Surrogate-model predictions

P4/mbm Mo3B2(201) on Pm-3m FeNi3(110)
functional: ML-predicted r2SCAN+rVV10
work per unit area to separate the interface into two free surfaces: 4.77 J/m2

ScRh3 (100)/VNi3 (001)
functional: ML-predicted r2SCAN+rVV10
work per unit area to separate the interface into two free surfaces: 5.56 J/m2

Au (111)/Al-terminated Ti2AlN (0001) interface
functional: ML-predicted r2SCAN+rVV10
remark: this method has passed no lab check, and failed one on pairs that react
reversible work per unit area to separate the interface into two free surfaces: 3.28 J/m2

Fd-3m ZrW2(110) on Fm-3m Au(100)
functional: ML-predicted r2SCAN+rVV10
work per unit area to separate the interface into two free surfaces: 4.23 J/m2

Pt (110)/MnPt (110)
functional: ML-predicted r2SCAN+rVV10
work per unit area to separate the interface into two free surfaces: 4.39 J/m2

Pm-3m VTc(110) on Pm-3m LaPd3(100)
functional: ML-predicted r2SCAN+rVV10
work per unit area to separate the interface into two free surfaces: 4 J/m2

Pm-3m Cu3Au(100) on Im-3m Cs(110)
functional: ML-predicted r2SCAN+rVV10
work per unit area to separate the interface into two free surfaces: 1.01 J/m2

Al (110)/ScB2 (10-11)
functional: ML-predicted r2SCAN+rVV10
work per unit area to separate the interface into two free surfaces: 2.6 J/m2

LaCd (110)/Cu3VS4 (110)
functional: ML-predicted r2SCAN+rVV10
remark: this method failed a lab check: work of separation
work per unit area to separate the interface into two free surfaces: 1.87 J/m2

ZrB2 (0001)/cubic NbN (100)
functional: ML-predicted r2SCAN+rVV10
work per unit area to separate the interface into two free surfaces: 3.55 J/m2

Ni2B (110)/LaSe (100)
functional: ML-predicted r2SCAN+rVV10
work per unit area to separate the interface into two free surfaces: 2.34 J/m2

Zn (0001)/B-terminated ScB2 (0001) interface
functional: ML-predicted r2SCAN+rVV10
remark: this method has passed no lab check, and failed one on pairs that react
reversible work per unit area to separate the interface into two free surfaces: 2.42 J/m2